Estimates from a network trained on simulations for possibly hypothetical materials

Mg₃Te₂Se [Cc, no. 9] / ML-r²SCAN+rVV10 and r²SCAN / maximum longitudinal piezoelectric stress coefficient: 0.22 C m⁻²
Zn₂Cd₆As₂Se₂S₉ [R3m, no. 160] / ML-r²SCAN and PBEsol+U / maximum longitudinal piezoelectric stress coefficient: 0.34 C m⁻²